# ML estimates

triclinic C12H9BrCl3NO [P-1] | ML-r2SCAN+rVV10 | predicted slope of Eg versus the natural logarithm of volume: 1.00 eV